Surrogate-model predictions

According to ML-estimated r2SCAN+rVV10, Tl(0001) on ZrO2(001) (tetragonal zirconia structure) (remark: this method failed a lab check: a work of adhesion's change between two substrates) has an interfacial work of separation of 0.47 J/m2.
At the ML-estimated r2SCAN+rVV10 level, C2 BaTi2O5(10-1) on R-3m KErS2(10-14) shows an interfacial work of separation of 1.15 J/m2.
According to ML-estimated r2SCAN+rVV10, the Ti (10-11)/FeRh (110) interface has an interfacial work of separation of 4.39 J/m2.
According to ML-estimated r2SCAN+rVV10, Pm-3m Pd3Sn(111) on Fm-3m Rh2P(110) has an interfacial work of separation of 2.71 J/m2.
At the ML-estimated r2SCAN+rVV10 level, the VB (010)/CuSe2 (101) interface shows an interfacial work of separation of 4.11 J/m2.
At the ML-estimated r2SCAN+rVV10 level, the Pt2B (10-10)/Co2MnSn (110) interface shows an interfacial work of separation of 3.46 J/m2.
At the ML-estimated r2SCAN+rVV10 level, the Pt (100)/K2SnCl6 (100) interface (remark: this method failed a lab check: work of separation) shows an interfacial work of separation of 0.45 J/m2.
At the ML-estimated r2SCAN+rVV10 level, Pbca HfO2(011) on Pnma SrZnO2(100) shows an interfacial work of separation of 1.36 J/m2.
At the ML-estimated r2SCAN+rVV10 level, the Sc3InN (111)/VIr3 (111) interface shows an interfacial work of separation of 4.5 J/m2.
At the ML-estimated r2SCAN+rVV10 level, the Sr2NI (10-14)/SnSe (100) [Pnma] interface shows an interfacial work of separation of 0.74 J/m2.
According to ML-estimated r2SCAN+rVV10, Fm-3m Na2S(111) on P-3m1 MgBr2(0001) has an interfacial work of separation of 0.19 J/m2.
According to ML-estimated r2SCAN+rVV10, the ZrRh3 (110)/BaNbO3 (110) interface has an interfacial work of separation of 2.66 J/m2.